Rough figures, taken from calculations and perturbed at random.

Question: For a pair made of substitutional La on the Zr site and substitutional F on the O site (La(Zr)–F(O)) in HfZrO4 (No. 7, ordered alloy), what is the binding energy Eb (energy released on pairing) for neutral pair from neutral constituents in approximate HSE06? Answer: about 5.4 eV.
Q: What is the approximate r2SCAN (VASP, relaxed, k points: 4, spin orbit: False) E_seg relative to the bulk for a-Ti0.50Si0.50/Si (contact sample 3, dopant: In_Si, plane 4, site 4, NN: 4 Si)? A: -0.94 eV.
In the case of a pair made of the H interstitial and substitutional N on the O site (H(i)–N(O)) in monoclinic HfO2 (No. 14) (remark: the host may rearrange around N_O–H_i(+5); N_O–H_i(+5) may not be converged), the (2+/5+) CTL below the CBM from approximate HSE06 is about 4.63 eV.
If you need the Arrhenius activation energy for diffusion for diffusion of Rh-site Ta via Rh vacancies in Rh, approximate r²SCAN gives about 4.00 eV.
The (3+/5+) CTL above the VBM for a pair made of the Li interstitial and substitutional N on the O site (Li(i)–N(O)) in monoclinic HfO2 (No. 14) (remark: N_O–Li_i(+5) may not be converged), according to approximate HSE06, is about 1.46 eV.
In the case of sodium in tantalum at 500 K, the E_seg at the most stable site from approximate r²SCAN is -0.92 eV.
Next is Re migration by the vacancy mechanism in Ta (Im-3m, bcc, on Ta's site, paired with a vacancy of Ta), where approximate r²SCAN puts the maximum saddle-point energy of jumps in which the solute moves at 2.02 eV.
The predicted ΔG_seg at grain boundaries for Br in Al at 550 K, using approximate r²SCAN, is about -1.4 eV.
The valence band offset (InAs0.125P0.875 relative to In0.9375Ga0.0625P) for the InP0.875As0.125/Ga0.0625In0.9375P heterojunction on InP(001), according to approximate HSE06 + spin-orbit coupling, is 0.04 eV.
Approximate HSE06 puts the binding energy Eb (energy released on pairing) for neutral pair from neutral constituents for a pair made of substitutional Zn on the Ga site and substitutional N on the O site (Zn(Ga)–N(O)) in β-Ga2O3 at 1.13 eV.
